These calculated values have been blurred a little, so none is exact.

The short answer is that the approximate r2SCAN with HSE06 band edges p-SBH for indium phosphide (110) covered by PdCu3 (remark: this method failed its lab check) is 0.8 eV.
The approximate r2SCAN with HSE06 band edges functional places the p-SBH for 4H-SiC(000-1) covered by Nb4N5 (remark: this method failed its lab check) at 1.5 eV.
If you need the p-SBH for gadolinium titanate (110) with an AuSn(10-10) overlayer (remark: this method failed a lab check: a barrier's change between two metals on one substrate; 4f levels left out), approximate r2SCAN+rVV10 with HSE06 band edges gives about 3.55 eV.
Going by approximate r2SCAN with HSE06 band edges, the p-SBH for crystalline Zr3MoC4 on top of a-Al2O3, interfacial oxygen 2 nm⁻² (remark: a learned potential made the glass; doubtful) should be about 4.43 eV.
